Estimated by a model fitted to DFT

We ran ML-estimated HSE06 on F at an O site beside a Cu atom occupying an In site in bixbyite In2O3 and found that its binding energy (positive if they attract) (Cu_In(-1) + F_O(+1) → Cu_In–F_O(0)) is 0.88 eV.

We ran ML-predicted r2SCAN on Co migration by the vacancy mechanism in SiC (F-43m) (3C, on C's site, paired with a vacancy of C, charge +1) and found that its activation energy for migration is 5.76 eV.

When the 1NN complex of substitutional Re on the Zr site with Ag substituting for Hf in Hf0.5Zr0.5O2 in hafnia's polar orthorhombic form, with Hf and Zr in alternate (001) planes is calculated with ML-HSE06 (remark: shallow levels aren't counted), the ε(-1/-2) measured down from the conduction band edge is 2.25 eV.

We ran ML-estimated HSE06 on a Ge_La substitution next to a manganese atom at an interstitial site in hexagonal La2O3 and found that its binding energy with the Fermi level at mid-gap is 0.9 eV.

When the Se interstitial [-2] in GeO2 (P3121) (α-quartz) is calculated with surrogate r2SCAN, the migration energy is 0.59 eV.

When the Zn-on-Al substitution and Li on the Al sublattice side by side in theta-Al2O3 is calculated with ML-estimated HSE06 (remark: shallow levels aren't counted), the energy of the 0/-1 transition above the valence band top is 1.14 eV.

We ran ML-estimated HSE06 on interstitial Co in the +2 charge state in Y2O3 (Ia-3) (bixbyite) and found that its migration barrier is 1.14 eV.

When a nearest-neighbor pair of potassium in place of one silicon atom and chlorine on the oxygen site in orthorhombic Si2N2O is calculated with estimated HSE06, the defect-pair binding energy for Cl_O(+1) + K_Si(+1) → Cl_O–K_Si(+2) is 1.07 eV.

We ran estimated HSE06 on a Ge atom occupying a Ga site next to a H interstitial in zinc-blende GaAs (F-43m) and found that its binding energy (attraction positive) for Ge_Ga(+1) + H_i(-1) → Ge_Ga–H_i(0) is 0.75 eV.

We ran ML-estimated HSE06 on the Sc_Si substitutional defect adjacent to interstitial C in α-quartz SiO2 and found that its binding energy (positive if they attract) (Sc_Si(-1) + C_i(+2) → Sc_Si–C_i(+1)) is 3.22 eV.

We ran ML-predicted HSE06 on the Ga-on-Mo substitution next to an extra Ni atom between lattice sites in 2H-MoS2 (P63/mmc) (remark: shallow levels aren't counted) and found that its ε(0/-1) referenced to the valence band edge is 0.11 eV.

We ran ML-estimated HSE06 on the nearest-neighbour pair of Na at a site normally held by Ga and the Si-on-Ga substitution in beta-Ga2O3 (C2/m) (remark: shallow levels aren't counted) and found that its depth of the +1/0 level below the CBM is 3.31 eV.

When Au on interstitial sites in charge state +1 in monoclinic ZrO2 is calculated with surrogate r2SCAN, the rate-limiting migration barrier is 2.34 eV.

When one Mg atom in place of a host Zn atom adjacent to substitutional Lu on the Ga site in crystalline InGaZnO4, with Ga and Zn ordered in rows is calculated with estimated HSE06, the equilibrium binding energy at the valence band's top is 0.02 eV.

We ran surrogate r2SCAN on the O_Mo–V_Mo complex in Mo (Im-3m) (bcc) and found that its long-range migration barrier is 1.19 eV.

When diffusing Co interstitials, q = +2 in anatase TiO2 is calculated with surrogate HSE06, the rate-limiting migration barrier is 0.85 eV.

We ran ML-predicted HSE06 on a single Hf vacancy paired with the In-on-Hf substitution at nearest-neighbour distance in o-HfO2 (Pca21) and found that its defect-pair binding energy for In_Hf(0) + v_Hf(0) → In_Hf–v_Hf(0) is 0.81 eV.

When one Si atom in place of a host Sc atom directly beside a single Fe atom replacing Sc in bixbyite Sc2O3 is calculated with ML-HSE06, the neutral-state association energy is 2.43 eV.

When a nearest-neighbor pair of interstitial Mn and P on the O site in ceria (CeO2) is calculated with estimated HSE06, the association energy for P_O(0) + Mn_i(+2) → P_O–Mn_i(+2) is 1.47 eV.

We ran estimated HSE06 hybrid DFT on the complex formed by vanadium at a substitutional site and Bi at a substitutional site in diamond cubic Si (Fd3̄m, no. 227) and found that its pairing energy (> 0 is attractive) for (Bi_Si-vanadium_Si)⁰ from Bi_Si⁺¹ + vanadium_Si⁻¹ is 0.97 eV.

When the interstitial S atom with charge 0 in ZnSe (F-43m) (zinc-blende) is calculated with ML-HSE06, the migration energy is 0.74 eV.

We ran ML-predicted HSE06 on sodium at a zinc site beside silver in place of one zinc atom in zinc-blende ZnS (F-43m) (remark: shallow levels aren't counted) and found that its ε(-1/-2) above the valence band maximum is 1.17 eV.

When Cr on Co moving with a neighbouring V_Co in fluorite-type CoSi2 is calculated with ML-r2SCAN, the migration barrier is 2.52 eV.

When a pair made of interstitial vanadium and interstitial Cu in diamond (C) is calculated with estimated HSE06, the E_bind (Fermi energy at the conduction band edge, positive means attraction) is 2.14 eV.